Machine-learning estimates, not calculations

* rhombohedral LaAlO3, Cu substituting for Al adjacent to As occupying one O site: ML-predicted HSE06 energy gain upon As_O(+5) + Cu_Al(+1) → As_O–Cu_Al(+6) 2.02 eV
* cubic Sc2O3 (Ia-3), complex of a P atom occupying a Sc site and a Ni interstitial: estimated HSE06 binding energy with the Fermi level at the conduction band's bottom 1.91 eV
* monoclinic ZrO2 (P21/c), B atom occupying a Zr site next to substitutional P on the O sublattice: estimated HSE06 (remark: shallow levels aren't counted) transition level above valence band (+7/+6) 0.09 eV
* cubic GaAs, In on Ga's site next to Mo on Ga's site: estimated HSE06 binding energy associated with In_Ga(0) + Mo_Ga(-1) → In_Ga–Mo_Ga(-1) 0.03 eV
* ZnSe (F-43m), interstitial antimony diffusion, zinc-blende, charge +3: ML-HSE06 long-range migration barrier 1.18 eV
* cubic Y2O3, one Lu atom in place of a host Y atom paired with substitutional Si on the Y site at nearest-neighbour distance: ML-predicted HSE06 (remark: shallow levels aren't counted) ε(+2/+1) referenced to the valence band edge 0.67 eV
* zinc-blende GaP (F-43m), Mg-on-Ga substitution and the Mn-on-Ga substitution on neighbouring sites: ML-predicted HSE06 binding energy, neutral complex from neutral partners 0.21 eV
* alpha-quartz SiO2, missing O atom paired with an extra, interstitial Be atom: ML-estimated HSE06 charge-neutral pair binding energy 0.42 eV
* CaF2 (Fm-3m), F-site Cl with an adjacent F vacancy with charge -1, fluorite-type: surrogate r2SCAN migration barrier 2.96 eV
* diamond-cubic Ge (Fd-3m), Ag on Ge's site next to Te on Ge's site: ML-estimated HSE06 (remark: shallow levels aren't counted) ε(0/-1) above the valence band maximum 0.74 eV
* diamond, Cl at an interstitial site adjacent to a single Li interstitial: surrogate HSE06 stabilization energy of the pair in Cl_i(-1) + Li_i(0) → Cl_i–Li_i(-1) 2.44 eV
* m-HfO2, Te_O substitution beside F at an O site: surrogate HSE06 fixed-charge binding energy (q = +1) 0.46 eV
* 4H-SiC, Ru on Si's site next to interstitial O: ML-estimated HSE06 (remark: shallow levels aren't counted) E(+1/0) − E_VBM 1.29 eV
* zinc-blende AlAs, interstitial H atom next to a single P atom replacing As: estimated HSE06 (remark: shallow levels aren't counted) ε(+1/-1) − E_V 1.08 eV
* wurtzite GaN, complex of an extra, interstitial gallium atom and an extra, interstitial manganese atom: surrogate HSE06 neutral-state association energy 1.23 eV
* alpha-Al2O3, complex of substitutional Ti on the Al sublattice and an extra, interstitial Cu atom: ML-estimated HSE06 (remark: shallow levels aren't counted) location of ε(0/-2) above the valence band edge 7.6 eV
* wurtzite AlN, Sn_Al-Ti_Al pair: ML-estimated HSE06 (remark: shallow levels aren't counted) transition level above valence band (+1/0) 4.14 eV
* GeO2, Pt_i [+2], rutile: surrogate r2SCAN migration barrier 1.21 eV
* bixbyite In2O3, Si_O substitutional defect immediately neighbouring interstitial Cu: ML-estimated HSE06 binding energy (positive if they attract) (Si_O(+6) + Cu_i(+1) → Si_O–Cu_i(+7)) -1.47 eV
* crystalline InGaZnO4, with Ga and Zn ordered in rows, nearest-neighbor pair of Sr replacing a Zn atom and a Hf_Zn substitution: ML-HSE06 binding energy (Fermi level at the conduction band's bottom) 0.16 eV
* Cu2O, interstitial Si atom [+4], cuprite: ML-estimated HSE06 energy barrier for diffusion (excluding formation) 1.2 eV
* β-Si3N4 (P63/m), Re on Si's site next to a vacancy of N: ML-estimated HSE06 (remark: shallow levels aren't counted) ε(+1/0) − E_V 1.9 eV
* zinc-blende GaSb, single P atom replacing Ga directly beside the Ta_Ga substitutional defect: surrogate HSE06 (remark: shallow levels aren't counted) +2/0 ionization level above the VBM 0.4 eV
* Ga2O3 (C2/m), As migration by the vacancy mechanism, β-phase, on O's site, paired with a vacancy of O, charge -1: surrogate HSE06 migration barrier 3.83 eV